Estimated by a model fitted to DFT

| compound | space group | system | functional | remark | result |
|---|---|---|---|---|---|
| wurtzite GaN | - | substitutional Mg on the Ga sublattice next to substitutional Ti on the Ga sublattice | ML-estimated HSE06 | - | E_B (neutral) 3.33 eV |
| ZrO2 | - | Lu_Zr + V_Zr complex in the -5 charge state, tetragonal | ML-estimated HSE06 | - | kinetic barrier to long-range diffusion 3.21 eV |
| monoclinic HfO2 | - | single Cr interstitial with Lu substituting for Hf as its nearest neighbour | ML-HSE06 | shallow levels aren't counted | 0/-1 thermodynamic level (from VBM) 4.03 eV |
| zinc-blende GaAs | - | 1NN complex of the Nb-on-Ga substitution with one Zr atom in place of a host Ga atom | ML-predicted HSE06 | shallow levels aren't counted | (+2/+1) level measured from the valence band maximum 0.38 eV |
| 4H-SiC | P63mc | nearest-neighbour pair of one Sc atom in place of a host Si atom and substitutional Sb on the Si site | ML-estimated HSE06 | shallow levels aren't counted | +1/0 level relative to the VBM 0.16 eV |
| α-Ge | - | interstitial Be as a nearest neighbour of the P-on-Ge substitution | surrogate HSE06 | - | binding energy (positive if they attract) (P_Ge(+1) + Be_i(0) → P_Ge–Be_i(+1)) 0.46 eV |
| hexagonal BN | - | complex of Al replacing a B atom and Na replacing a B atom | estimated HSE06 | - | binding energy (positive if they attract) (Al_B(0) + Na_B(0) + h⁺ → Al_B–Na_B(+1)) 1.43 eV |
| monoclinic Ga2O3 | - | B on Ga's site next to W on Ga's site | ML-predicted HSE06 | shallow levels aren't counted | location of ε(+3/+2) above the valence band edge 1.94 eV |